{"formula": "ZrOTe", "sg": "P4/nmm, no. 129", "xc": "ML-DFT (r2SCAN)", "strongest infrared line wavenumber [cm^-1]": 397}
{"formula": "scandium oxide chloride", "sg": "Pmmn, no. 59", "xc": "ML-r2SCAN+rVV10 and r2SCAN", "strongest infrared line wavenumber [cm^-1]": 441}
{"formula": "Sr4Co3O9", "sg": "P321, no. 150", "xc": "ML-r2SCAN+U and HSE06", "strongest infrared line wavenumber [cm^-1]": 490}
{"formula": "caesium hexafluoroantimonate", "sg": "R-3, no. 148", "xc": "ML-DFT (r2SCAN)", "strongest infrared line wavenumber [cm^-1]": 646}
{"formula": "CsRb3Se4NO4F3", "sg": "Pnma, no. 62", "xc": "ML-r2SCAN+rVV10 and r2SCAN", "strongest infrared line wavenumber [cm^-1]": 1074}
{"formula": "K2Li2SiS4", "sg": "Fddd, no. 70", "xc": "ML-DFT (r2SCAN)", "strongest infrared line wavenumber [cm^-1]": 487}
{"formula": "EuHgAuS4", "sg": "Ama2, no. 40", "xc": "ML-PBEsol+U", "strongest infrared line wavenumber [cm^-1]": 243}
{"formula": "Ta2Pd3Se8", "sg": "Pbam, no. 55", "xc": "ML-DFT (r2SCAN)", "strongest infrared line wavenumber [cm^-1]": 220}